Rough figures, taken from calculations and perturbed at random.

The band offset VBM(first layer) − VBM(second layer) that approximate HSE06 + SOC assigns to the junction between AlSb and AlₓGa₁₋ₓSb (x = 0.5) on InAs(001) is about -0.07 eV.
We consider the junction between InₓAl₁₋ₓAs (x = 0.875) and GaSb on GaSb(110), for which the approximate HSE06 + SOC band offset VBM(first layer) − VBM(second layer) is -0.53 eV.
If you need the band offset VBM(first layer) − VBM(second layer) for the junction between HgₓMg₁₋ₓSe (x = 0.3125) and Hg₀.₃₁₂₅Cd₀.₆₈₇₅S₀.₉₃₇₅Te₀.₀₆₂₅ on ZnSe₀.₂₅Te₀.₇₅(001), approximate HSE06 + SOC gives about -0.2 eV.
The band offset VBM(first layer) − VBM(second layer) that approximate HSE06 + SOC assigns to the junction between ZnₓCd₁₋ₓSe (x = 0.1875) and ZnTe on ZnTe(001) is -0.79 eV.
Result for the junction between KNbO₃ and LaGaₓSc₁₋ₓO₃ (x = 0.25) on PrScO₃(001), approximate dielectric-dependent hybrid + SOC level, band offset VBM(first layer) − VBM(second layer): 0.26 eV.
Going by approximate HSE06 + SOC, the band offset VBM(first layer) − VBM(second layer) for the junction between GaAs₁₋ₓPₓ (x = 0.625) and AlAs₁₋ₓPₓ (x = 0.3125) on GaAs₀.₃₇₅P₀.₆₂₅(110) should be 0.51 eV.
For the band offset VBM(first layer) − VBM(second layer) of the junction between β-AlₓIn₁₋ₓGaO₃ (x = 0.5) and β-AlₓIn₁₋ₓGaO₃ (x = 0.75) on β-Al₀.₇₅In₀.₂₅GaO₃(010) (remark: this method failed a lab check: barrier for holes), approximate dielectric-dependent hybrid + SOC yields 0.41 eV.
Within approximate HSE06 + SOC, the band offset VBM(first layer) − VBM(second layer) for In0.3125Al0.6875As0.1875Sb0.8125/Al0.4375Ga0.5625Sb on GaSb(001) comes to about 0.0 eV.
Within the approximate HSE06 + SOC approximation, the band offset VBM(first layer) − VBM(second layer) for In0.125Al0.1875Ga0.6875As/GaAs0.75P0.25 on GaAs0.75P0.25(001) takes the value 0.05 eV.
For a system consisting of the junction between β-Al₀.₂₅In₀.₂₅Ga₁.₅O₃ and β-Ga₂O₃ on β-Al₀.₅Ga₁.₅O₃(2̄01) (remark: this method failed a lab check: barrier for holes), the approximate dielectric-dependent hybrid + SOC band offset VBM(first layer) − VBM(second layer) is 0.3 eV.
For the junction between InAs and In₀.₁₂₅Al₀.₅Ga₀.₃₇₅Sb on In₀.₁₈₇₅Ga₀.₈₁₂₅Sb(110), approximate HSE06 + SOC gives the band offset VBM(first layer) − VBM(second layer) as about 0.0 eV.
Method: approximate HSE06 + SOC; property: band offset VBM(first layer) − VBM(second layer); structure: the junction between In₀.₁₈₇₅Al₀.₈₁₂₅As₀.₃₇₅Sb₀.₆₂₅ and GaSb on GaSb(001); value: -0.60 eV.
